Formula	Functional	Remark	Schottky barrier Φ_n [eV]
TaV2/CdS(0001) metal-semiconductor junction	ML-r2SCAN with HSE06 band edges	this method failed a lab check	-0.19
Hf2Si on GaP(001)	ML-r2SCAN with HSE06 band edges	this method failed a lab check	1.02